{"compound": "arsenic(II) sulfide", "space_group": "P-3m1, No. 164", "method": "ML-DFT-HSE06", "predicted band-gap energy [eV]": 0.25}
{"compound": "CuSbSe2", "space_group": "Pnma", "method": "ML-GW (G0W0 from r2SCAN)", "predicted band-gap energy [eV]": 0.82}
{"compound": "CoIrSb2 (cobalt iridium antimonide)", "space_group": "Pmma, No. 51", "method": "ML-DFT-HSE06", "predicted band-gap energy [eV]": 0.00}
{"compound": "Hg2In2S (mercury indium sulfide)", "space_group": "R-3m, No. 166", "method": "ML-DFT-HSE06", "predicted band-gap energy [eV]": 0.00}